Surrogate-model predictions

crystal	theory	remark	work of separation [J/m²]
CaSe(100) [Fm-3m]/PtGeSe(010) [Pca2_1] stack	ML-r²SCAN+rVV10	-	0.67
BaMoO4(001) [I4_1/a]/HfSe3(001) [P2_1/m] stack	ML-r²SCAN+rVV10	-	0.27
I4/mmm In(001) on Im-3m Fe(110)	ML-r²SCAN+rVV10	-	2.53
NiSb2(010) [Pnnm]/NbP(101) [I4_1md] stack	ML-r²SCAN+rVV10	-	1.79
NbN(100) [Fm-3m]/ScB2(10-11) [P6/mmm] stack	ML-r²SCAN+rVV10	-	2.45
P-6m2 NbN(10-11) on P21/m PbTi3O7(001)	ML-r²SCAN+rVV10	this method failed a lab check: work of separation	2.84
Ti2GaC(0001) [P6_3/mmc]/V(110) [Im-3m] stack	ML-r²SCAN+rVV10	-	4.74
P42/mnm V8N(110) on I4/mmm Y2BiO2(101)	ML-r²SCAN+rVV10	-	2.51
Pm-3m HfRu(110) on Pnma BeAl2O4(100)	ML-r²SCAN+rVV10	this method failed a lab check: work of separation	2.64
SrRuO3(010) [Pnma]/CrB4(101) [Pnnm] stack	ML-r²SCAN+rVV10	-	3.35
TaN(10-10) [P-6m2]/LaRh(111) [Cmcm] stack	ML-r²SCAN+rVV10	-	2.13
Pt(110) [Fm-3m]/PaIr3(110) [Pm-3m] stack	ML-r²SCAN+rVV10	-	5.74
Pd(001) on KBr(001)	ML-r²SCAN+rVV10	this method failed a lab check: a work of adhesion's change between two substrates	0.64
TiAl(101) on YTaO4(−111)	ML-r²SCAN+rVV10	this method failed a lab check: a work of adhesion's change between two substrates	1.52
Ga(010) on K-ended KMgF3(001)	ML-r²SCAN+rVV10	this method failed a lab check: a work of adhesion's change between two substrates	0.3
ScRh3(100) [Pm-3m]/WS2(0001) [P6_3/mmc] stack	ML-r²SCAN+rVV10	this method failed a lab check: work of separation	1.64
Cd(0001) [P6_3/mmc]/Pd3B(001) [Pnma] stack	ML-r²SCAN+rVV10	-	2.26
P-62m Pt2Ge(10-10) on Im-3m Mo(100)	ML-r²SCAN+rVV10	-	4.76
Na(110) [Im-3m]/Al(111) [Fm-3m] stack	ML-r²SCAN+rVV10	-	0.88
Mg(0001) [P6_3/mmc]/Y5Ge3(0001) [P6_3/mcm] stack	ML-r²SCAN+rVV10	-	1.46
HfN(100) [Fm-3m]/Cr3Si(100) [Pm-3n] stack	ML-r²SCAN+rVV10	-	4.07
Li(110) on TiSi2(001) (C54 structure)	ML-r²SCAN+rVV10	this method has passed no lab check, and failed one on pairs that react	1.73
YZn(100) [Pm-3m]/Ba3GeO(010) [Pnma] stack	ML-r²SCAN+rVV10	this method failed a lab check: work of separation	1.04
Si2N2O(010) [Cmc2_1]/CaBr2(110) [Pnnm] stack	ML-r²SCAN+rVV10	-	0.66
C(0001) [P6_3/mmc]/Ba3V2O8(0001) [R-3m] stack	ML-r²SCAN+rVV10	this method failed a lab check: work of separation	0.3
Pnma PdSi(011) on P63/mmc NbSe2(0001)	ML-r²SCAN+rVV10	-	1.04
P63/mmc Sm(0001) on Pm-3m Sc3InN(110)	ML-r²SCAN+rVV10	-	1.9
FeNi(101) [P4/mmm]/PdP2O6(210) [Pmna] stack	ML-r²SCAN+rVV10	this method failed a lab check: work of separation	1.8
Sr2Ta2O7(010) [Cmcm]/ZrGeTe4(010) [Cmc2_1] stack	ML-r²SCAN+rVV10	-	0.24
PdGe(111) [Pnma]/Re(10-11) [P6_3/mmc] stack	ML-r²SCAN+rVV10	-	3.89
PtSe2(0001) [P-3m1]/CaZn2As2(10-11) [P-3m1] stack	ML-r²SCAN+rVV10	this method failed a lab check: work of separation	0.44
ZnSb2O6(100) [P4_2/mnm]/RuSb2(110) [Pnnm] stack	ML-r²SCAN+rVV10	-	0.76